# Properties predicted by machine learning for materials that may not exist (not first-principles results)

When orthorhombic Sn₂OF₂ (Fdd2) is calculated with ML-r2SCAN+U+rVV10 (remark: without LO-TO splitting), the top optical phonon is 578 cm-1. When cubic NiTiSi (F4̄3m) is calculated with ML-r2SCAN meta-GGA (remark: without LO-TO splitting), the top optical phonon is 356 cm-1. When orthorhombic Cu₃Te₂Mo₃Pb₂O₂₀ (Pnnn) is calculated with ML-r2SCAN+U (remark: without LO-TO splitting), the top optical phonon is 939 cm-1. We ran ML-r2SCAN meta-GGA on KBiTi2O6 (P4mm) (remark: without LO-TO splitting) and found that its top optical phonon is 858 cm-1. We ran ML-r2SCAN+rVV10 on hexagonal BiCs₃ (P6₃/mmc) (remark: without LO-TO splitting) and found that its top optical phonon is 105 cm-1. We ran ML-r2SCAN+rVV10 on orthorhombic Ga₄Al₂Sb₃P₃ (P2₁2₁2) (remark: without LO-TO splitting) and found that its top optical phonon is 409 cm-1. We ran ML-r2SCAN meta-GGA on rhombohedral Ti₂ZnMgO₆ (R3) (remark: without LO-TO splitting) and found that its top optical phonon is 727 cm-1. When triclinic SnSrF₆ (P1̄) is calculated with ML-r2SCAN meta-GGA (remark: without LO-TO splitting), the top optical phonon is 594 cm-1. We ran ML-r2SCAN0 on Ba2Ca3Sb4Cl6O18 (C2221) (remark: without LO-TO splitting) and found that its top optical phonon is 963 cm-1. We ran ML-r2SCAN meta-GGA on monoclinic KRbSiO₃ (Cc) (remark: without LO-TO splitting) and found that its top optical phonon is 1034 cm-1. We ran ML-r2SCAN meta-GGA on orthorhombic Bi₅Sc₄LaTe (Cmmm) (remark: without LO-TO splitting) and found that its top optical phonon is 222 cm-1. We ran ML-r2SCAN+rVV10 on monoclinic Ge₂SeO₃ (Cm) (remark: without LO-TO splitting) and found that its top optical phonon is 851 cm-1.